Estimated by a model fitted to DFT

At the estimated HSE level, a Ge(O)-Ti(Ge) pair in α-quartz GeO2 (P3_121, No. 152) shows a binding energy for (Ge(O)–Ti(Ge))^{+2} formed from Ge(O)^{+2} + Ti(Ge)^{0} (positive means attraction) of 0.83 eV.
At the estimated HSE level, Ge on Si's site next to interstitial Ni in diamond cubic Si (Fd-3m) shows a binding energy for n-type limit, EF = Ec (positive means attraction) of -0.07 eV.